Estimated by a model fitted to DFT

According to surrogate r2SCAN, Zr(i), q = +2 in SiC (P63mc) (4H) has a migration barrier of 2.32 eV.

At the ML-predicted r2SCAN level, Mo atom at an interstitial site in the +2 charge state in zinc-blende CdTe shows a hopping barrier for long-range diffusion of 0.85 eV.

According to ML-predicted r2SCAN, Ge migration by the interstitial mechanism in ZrO2 (P21/c) (monoclinic, charge -2) has a hopping barrier for long-range diffusion of 1.9 eV.

According to ML-predicted r2SCAN, W interstitial, q = +4 in quartz-type GeO2 has a migration barrier of 1.4 eV.

At the ML-estimated r2SCAN level, Co atom at an interstitial site [+3] in zinc-blende GaAs shows a hopping barrier for long-range diffusion of 1.14 eV.